Er2GeS in R-3m, neutral S vacancy, S-rich
functional: ML-r²SCAN
E$_{form}$: 5.31 eV

orthorhombic Cu$_{2}$CdNiS$_{4}$ in Pmn2$_{1}$, neutral missing S atom, S-rich conditions
functional: ML-r2SCAN+rVV10
E$_{form}$: 1.76 eV

orthorhombic Cu$_{2}$GeS$_{3}$ in Imm2, neutral missing Cu atom, Cu-rich conditions
functional: ML-r2SCAN+rVV10
E$_{form}$: 0.44 eV

orthorhombic BaPbZr$_{2}$O$_{6}$ in Pmc2$_{1}$, neutral missing O atom, O-rich conditions
functional: ML-r²SCAN
E$_{form}$: 5.92 eV

tetragonal Y$_{4}$CoSe$_{3}$ in P4/mmm, neutral missing Co atom, Co-rich conditions
functional: ML-r²SCAN
E$_{form}$: 0.41 eV

rhombohedral Ba$_{8}$As$_{4}$F$_{3}$Cl in R$\bar{3}$m, neutral missing Ba atom, Ba-rich conditions
functional: ML-r2SCAN+rVV10
E$_{form}$: 4.25 eV

double perovskite La$_{2}$ZnRhO$_{6}$, neutral missing O atom, O-rich conditions
functional: ML-r²SCAN
E$_{form}$: 3.19 eV

Ca4TiN4 in P-1, neutral N vacancy, N-rich
functional: ML-r²SCAN
E$_{form}$: 3.49 eV

trigonal Ca$_{5}$V$_{3}$O$_{13}$ in P$\bar{3}$, neutral missing O atom, O-rich conditions
functional: ML-HSE
E$_{form}$: 0.57 eV

tetragonal GdOF in P4/nmm, neutral missing F atom, F-rich conditions
functional: ML-r2SCAN+rVV10
E$_{form}$: 6.68 eV

tetragonal Zr$_{4}$Tl in I4/m, neutral missing Tl atom, Tl-rich conditions
functional: ML-r²SCAN
E$_{form}$: 2.93 eV

orthorhombic CuIn$_{3}$Se$_{2}$S$_{2}$ in Cmm2, neutral missing Cu atom, Cu-rich conditions
functional: ML-r²SCAN
E$_{form}$: 0.50 eV

hexagonal Ti$_{2}$AuC in P6$_{3}$/mmc, neutral missing C atom, C-rich conditions
functional: ML-r²SCAN
E$_{form}$: 2.99 eV

rhombohedral LiAl$_{2}$TaO$_{6}$ in R3, neutral missing Al atom, Al-rich conditions
functional: ML-r²SCAN
E$_{form}$: 12.66 eV

hexagonal PtBi in P6$_{3}$/mmc, neutral missing Bi atom, Bi-rich conditions
functional: ML-r²SCAN
E$_{form}$: 1.98 eV

cubic Sc$_{12}$Ti$_{6}$Sn in Im$\bar{3}$, neutral missing Ti atom, Ti-rich conditions
functional: ML-r²SCAN
E$_{form}$: 1.40 eV

PdBiSe in Pnma, neutral Pd vacancy, Pd-rich
functional: ML-r2SCAN+rVV10
E$_{form}$: 1.12 eV

ZnGeAs2 in Pna21, neutral As vacancy, As-rich
functional: ML-r²SCAN
E$_{form}$: 2.31 eV

Mn4PtAl2B4O12 in I-42m, neutral O vacancy, O-rich
functional: ML-r2SCAN+U
E$_{form}$: 5.76 eV

rhombohedral Hf$_{4}$TiC$_{5}$ in R3, neutral missing C atom, C-rich conditions
functional: ML-r²SCAN
E$_{form}$: 0.75 eV

Nd4Bi3Se in Pm-3m, neutral Se vacancy, Se-rich
functional: ML-r2SCAN+rVV10
E$_{form}$: 4.94 eV

rhombohedral CoF$_{3}$ in R$\bar{3}$c, neutral missing Co atom, Co-rich conditions
functional: ML-r²SCAN
E$_{form}$: 9.28 eV

Sr7Cr7GaFe14Cu in Cmcm, neutral Sr vacancy, Sr-rich
functional: ML-r²SCAN
E$_{form}$: 1.75 eV

orthorhombic Y$_{5}$Sn$_{2}$Te$_{2}$ in Cmce, neutral missing Y atom, Y-rich conditions
functional: ML-r²SCAN
E$_{form}$: 1.04 eV

triclinic BaTmCo$_{4}$O$_{7}$ in P1, neutral missing O atom, O-rich conditions
functional: ML-r2SCAN+U
E$_{form}$: 3.48 eV

TaNb2Co9 in R-3m, neutral Co vacancy, Co-rich
functional: ML-r²SCAN
E$_{form}$: 1.64 eV

AgInSeS in Cc, neutral S vacancy, S-rich
functional: ML-r²SCAN
E$_{form}$: 2.15 eV

Nd3GaO6 in Cmc21, neutral O vacancy, O-rich
functional: ML-r²SCAN
E$_{form}$: 5.01 eV

orthorhombic Zr$_{2}$PtSn in Amm2, neutral missing Pt atom, Pt-rich conditions
functional: ML-r²SCAN
E$_{form}$: 3.27 eV

monoclinic AgInSbHg$_{3}$ in C2/c, neutral missing Ag atom, Ag-rich conditions
functional: ML-r2SCAN+rVV10
E$_{form}$: 0.37 eV

rhombohedral CdInPSe in R3m, neutral missing Cd atom, Cd-rich conditions
functional: ML-r2SCAN+rVV10
E$_{form}$: 3.22 eV

orthorhombic Th$_{2}$Co$_{2}$As$_{3}$N in Amm2, neutral missing N atom, N-rich conditions
functional: ML-r²SCAN
E$_{form}$: 2.69 eV